Machine-learning estimates, not calculations

| Formula | Functional | Work per unit area to separate the interface into two free surfaces [J/m2] |
|---|---|---|
| P63/mmc AgAlO2(10-10) on Pbca PdSe2(001) | surrogate r²SCAN+rVV10 | 0.42 |
| ScPd₃(111) [Pm-3m]/WC(10-10) [P-6m2] | surrogate r²SCAN+rVV10 | 3.71 |
| C2/m CuAl(11-2) on Im-3m Ta(100) | surrogate r²SCAN+rVV10 | 3.86 |
| TaSe₃(001) [P2₁/m]/Os(0001) [P6₃/mmc] | surrogate r²SCAN+rVV10 | 2.02 |